Machine-learning estimates, not calculations

ML-predicted r2SCAN+rVV10 predicts that the hexagonal MnBi(10-10)/orthorhombic Zn₂SnO₄(100) [spinel (110)] interface (remark: this method failed a lab check: work of separation) has an ideal work of separation of 1.79 J m⁻².

ML-predicted r2SCAN+rVV10 gives the hexagonal CrSb(10-10)/cubic NbO(100) interface an ideal work of separation of 2.52 J m⁻².

ML-predicted r2SCAN+rVV10 gives the tetragonal TiAl(110)/face-centered cubic Pd(100) interface an ideal work of separation of 5.59 J m⁻².

ML-predicted r2SCAN+rVV10 predicts that the trirutile-type Bi₂MgO₆(100)/trigonal BeF₂(10-10) interface has an ideal work of separation of 1.64 J m⁻².

ML-predicted r2SCAN+rVV10 gives I41/amd Sn(101) on Fm-3m PbSe(100) (remark: this method failed a lab check: work of separation) an ideal work of separation of 0.65 J m⁻².

ML-predicted r2SCAN+rVV10 gives P21/c ZnAs2(100) on Fm-3m KH(100) an ideal work of separation of 0.69 J m⁻².

ML-predicted r2SCAN+rVV10 predicts that the orthorhombic Ir₂Si(001)/tetragonal CuGaS₂(101) interface (remark: this method failed a lab check: work of separation) has an ideal work of separation of 1.72 J m⁻².

ML-predicted r2SCAN+rVV10 gives the N-terminated Ti₃AlN(111) (antiperovskite structure)/Ca(001) interface (remark: this method has passed no lab check, and failed one on pairs that react) an ideal work of separation of 2.03 J m⁻².

ML-predicted r2SCAN+rVV10 predicts that Cmcm AgCuS(001) on F-43m ZnS(111)A has an ideal work of separation of 1.59 J m⁻².

ML-predicted r2SCAN+rVV10 predicts that R-3m PtCoO2(01-12) on Immm RbO(001) (remark: this method failed a lab check: work of separation) has an ideal work of separation of 0.57 J m⁻².

ML-predicted r2SCAN+rVV10 gives P21/m HfSe3(10-1) on P-31m SrSb2O6(10-11) an ideal work of separation of 0.55 J m⁻².

ML-predicted r2SCAN+rVV10 predicts that the orthorhombic WP₂(010)/tetragonal YSi₂(101) interface has an ideal work of separation of 2.12 J m⁻².

ML-predicted r2SCAN+rVV10 predicts that the zircon-type HfSiO₄(110)/rhombohedral RbHoS₂(10-14) interface has an ideal work of separation of 0.49 J m⁻².

ML-predicted r2SCAN+rVV10 predicts that the cubic AlSb(100)/cubic BaZrO₃(100) interface has an ideal work of separation of 1.64 J m⁻².

ML-predicted r2SCAN+rVV10 gives the bct In(001)/α-Tl(10-11) interface an ideal work of separation of 0.91 J m⁻².

ML-predicted r2SCAN+rVV10 gives P2/c ZnWO4(010) on R-3m YOF(0001) an ideal work of separation of 0.64 J m⁻².

ML-predicted r2SCAN+rVV10 gives P63/mmc Ta2AlC(0001) on I-42d CuInS2(103) (remark: this method failed a lab check: work of separation) an ideal work of separation of 3.22 J m⁻².

ML-predicted r2SCAN+rVV10 gives the tetragonal Hf₃Si₂(111)/orthorhombic Ag₃Sn(100) interface an ideal work of separation of 2.83 J m⁻².

ML-predicted r2SCAN+rVV10 gives R32 Ni3S2(01-12) on I-4 Zr3Te(110) an ideal work of separation of 4.42 J m⁻².

ML-predicted r2SCAN+rVV10 predicts that the rhombohedral LiPb(11-20)/λ-NdBO₃(101) interface (remark: this method failed a lab check: work of separation) has an ideal work of separation of 0.9 J m⁻².

ML-predicted r2SCAN+rVV10 predicts that Fm-3m GdSb(100) on Pmmn Ag3Sn(001) has an ideal work of separation of 1.28 J m⁻².

ML-predicted r2SCAN+rVV10 predicts that the orthorhombic ZrSi(010)/orthorhombic SrH₂(001) interface (remark: this method failed a lab check: work of separation) has an ideal work of separation of 0.95 J m⁻².

ML-predicted r2SCAN+rVV10 predicts that Pmc21 AlInN2(110) [wurtzite (10-10)] on P42/mnm SnO2(110) has an ideal work of separation of 1.43 J m⁻².

ML-predicted r2SCAN+rVV10 predicts that the chalcopyrite-type ZnSnSb₂(110)/cubic TiPtSn(110) interface has an ideal work of separation of 2.23 J m⁻².

ML-predicted r2SCAN+rVV10 predicts that the hexagonal YGa₂(10-11)/rhombohedral KErTe₂(0001) interface (remark: this method failed a lab check: work of separation) has an ideal work of separation of 0.33 J m⁻².

ML-predicted r2SCAN+rVV10 gives P63/mmc Co(10-11) on P4/mmm MnIr(101) an ideal work of separation of 4.67 J m⁻².

ML-predicted r2SCAN+rVV10 gives the W₂C(101) (ζ-Fe2N structure)/In(101) interface (remark: this method has passed no lab check, and failed one on pairs that react) an ideal work of separation of 2.55 J m⁻².

ML-predicted r2SCAN+rVV10 predicts that F-43m NiMnSb(111) on Pm-3n Nb3Ge(111) has an ideal work of separation of 3.68 J m⁻².

ML-predicted r2SCAN+rVV10 predicts that the MgWO₄(−111) (wolframite structure)/Y(0001) interface (remark: this method failed a lab check: a work of adhesion's change between two substrates) has an ideal work of separation of 2.66 J m⁻².

ML-predicted r2SCAN+rVV10 predicts that the cubic Ba₃SnO(110)/body-centered cubic Nb(100) interface has an ideal work of separation of 1.32 J m⁻².

ML-predicted r2SCAN+rVV10 gives the orthorhombic Ru₂Si(001)/cubic ZnGa₂O₄(111) interface (remark: this method failed a lab check: work of separation) an ideal work of separation of 2.46 J m⁻².

ML-predicted r2SCAN+rVV10 gives the rhombohedral MoB₂(10-14)/trigonal CaMg₂As₂(0001) interface (remark: this method failed a lab check: work of separation) an ideal work of separation of 1.53 J m⁻².